1. ML MoSi₂N₄/TiS₂: ML-r2SCAN+rVV10 with HSE06 band edges (remark: this method failed a lab check) Schottky barrier height for electrons 1.94 eV
2. monolayer PtS2 on HfN(100): ML-r2SCAN+rVV10 with HSE06 band edges (remark: this method failed a lab check) Schottky barrier height for electrons 1.04 eV
3. ML InSe/Pt₃Sn (111): ML-r2SCAN+rVV10 with HSE06 band edges (remark: this method failed a lab check) Schottky barrier height for electrons 0.63 eV
4. ML Sb₂Te₃/1T-TaSe₂: ML-r2SCAN+rVV10 with HSE06 band edges (remark: this method failed a lab check) Schottky barrier height for electrons 0.39 eV
5. ML ZrS₂/Sb (01-12): ML-r2SCAN+rVV10 with HSE06 band edges (remark: this method failed a lab check) Schottky barrier height for electrons 0.27 eV
6. ML α-In₂Se₃ (tetrahedral In down)/Ti (10-11): ML-r2SCAN+rVV10 with HSE06 band edges (remark: this method failed a lab check) Schottky barrier height for electrons 0.44 eV
7. ML SnSe/Pt₃Sn (111): ML-r2SCAN+rVV10 with HSE06 band edges (remark: this method failed a lab check) Schottky barrier height for electrons 0.91 eV
8. monolayer MoSi2N4 on Nb2CS2: ML-r2SCAN+rVV10 with HSE06 band edges (remark: this method failed a lab check) Schottky barrier height for electrons 1.90 eV